Estimates, from a fitted model

ML-estimated bandgap [electron volts]
NaYb0.99Sc0.01Se2 1.9
Na0.1Li0.9GaGe2Se6 2.5
Zn1.07Ga1.746Al0.194O4 4.6
MnZr2As4Se2S14 1.6
NaSbN2O8 3.7
NaY3SnS7 2.4
Tl2Sn(CrS3)2 1.0
Lu2SrSe4 2.3
Bi1.48Sb0.52Te2S 0.28
YbAsS4 1.9
Ga0.23Ho1.77Se3 1.8
Sr2CuV2O8 2.1
Ba4P3WN9 2.3
TbBW2O9 3.8
TiO1.9N0.1 2.9
Rb3Tb2TlO5 3.4
YbKO2 4.5
Rb2AgSb0.5P0.5S4 2.2
YSe0.084O1.316H0.2 4.2
In2Cs2SiSe6 2.5
Ni0.9Pt0.1S2 0.34
InAs0.93P0.07 (No. 216) 0.45
Ga0.4O0.001N1.599 4.2
RbLuS0.8O1.2 4.4